Machine-learning estimates, not calculations

Sr(111) on top of N-terminated Ta2N(11−21) (ε-Fe2N structure) by ML-r2SCAN+rVV10 (remark: this method has passed no lab check, and failed one on pairs that react) -> interfacial cleavage energy 1.6 J m-2
fluorite-type PtIn2(111)/hexagonal TaB2(10-11) stack by ML-r2SCAN+rVV10 -> work of separation (WoS) 1.6 J m-2
C2/c Bi2Ti4O11(100) on P4/nmm LiOH(001) by ML-r2SCAN+rVV10 -> work of separation (WoS) 0.2 J m-2
orthorhombic Hf3AlN(010)/fcc Co(111) stack by ML-r2SCAN+rVV10 -> work of separation (WoS) 4.4 J m-2
SnSe(010) (Cmcm)/antifluorite K2Te(110) stack by ML-r2SCAN+rVV10 -> work of separation (WoS) 0.4 J m-2
hcp Lu(0001)/ilmenite-type CaSnO3(01-12) stack by ML-r2SCAN+rVV10 (remark: this method failed a lab check: work of separation) -> work of separation (WoS) 3.7 J m-2
fcc Co(111)/orthorhombic BaBr2(001) stack by ML-r2SCAN+rVV10 (remark: this method failed a lab check: work of separation) -> work of separation (WoS) 0.7 J m-2
cubic VH2(110)/trigonal MgI2(0001) stack by ML-r2SCAN+rVV10 (remark: this method failed a lab check: work of separation) -> work of separation (WoS) 0.3 J m-2
cubic YPt3(111)/orthorhombic LaFeO3(110) stack by ML-r2SCAN+rVV10 (remark: this method failed a lab check: work of separation) -> work of separation (WoS) 1.8 J m-2
cubic MgPd(111)/cubic ZrRh3(100) stack by ML-r2SCAN+rVV10 -> work of separation (WoS) 3.3 J m-2
Fm-3m Cu(100) on P-3m1 Ta2C(0001) by ML-r2SCAN+rVV10 -> work of separation (WoS) 4.3 J m-2
hexagonal HfB2(0001)/fluorite ThO2(110) stack by ML-r2SCAN+rVV10 (remark: this method failed a lab check: work of separation) -> work of separation (WoS) 1.4 J m-2
pyrite-type PdAs2(111)/β-TeO3(0001) stack by ML-r2SCAN+rVV10 (remark: this method failed a lab check: work of separation) -> work of separation (WoS) 2.3 J m-2
tetragonal ZrH2(101)/tetragonal YSi2(001) stack by ML-r2SCAN+rVV10 -> work of separation (WoS) 2.1 J m-2
Fm-3m Ni(110) on Pm-3m NiAl(110) by ML-r2SCAN+rVV10 -> work of separation (WoS) 3.9 J m-2
monoclinic NdCuS2(001)/cubic PbS(111) stack by ML-r2SCAN+rVV10 -> work of separation (WoS) 0.4 J m-2